# Learned estimates of DFT results for real and hypothetical materials

BaNa4CaS4O16 (P21) by ML-r2SCAN meta-GGA -> predicted VBM–CBM gap 6.3 eV
Sn2Te3 (P-31m), (0001) facet by ML-r2SCAN+rVV10 -> workfunction 5.0 eV
LiH2SeI (Pmma) by ML-HSE06 hybrid DFT -> predicted VBM–CBM gap 4.4 eV
Mn8Se3S3O2 (P-1) by ML-HSE06 hybrid DFT -> high-frequency dielectric constant ε∞ 6.9
Hf2PtO6 (P321) by ML-r2SCAN+U -> shear modulus of elasticity 85 GPa
SrCaFeP2O8 (P-1) by ML-r2SCAN+U and HSE06 -> high-frequency dielectric constant ε∞ 2.8
Zr2N2Se (Immm), (0 0 1) facet by ML-r2SCAN meta-GGA -> IP 6.5 eV
VFeLaSrO6 (Cm), evaluated at temperature T = 300 K by ML-r2SCAN+U -> κL (isotopically pure) 3.2 W/m-K
Mn2Sc2Lu2Fr2S9 (P-1) by ML-r2SCAN+rVV10 -> predicted VBM–CBM gap 1.8 eV
IInO4 (P21/c) by ML-HSE06 hybrid DFT -> predicted VBM–CBM gap 3.6 eV
TlW on amorphous ZrO2 with 7 O/nm² between them by ML-r2SCAN meta-GGA (remark: a learned potential made the glass) -> work of separation with slabs frozen at the interface geometry 2.2 J/m2
Sn6Ni24Zn8Al6Na (P312), (11-23) facet by ML-r2SCAN meta-GGA -> surface energy per unit area 1.4 J/m2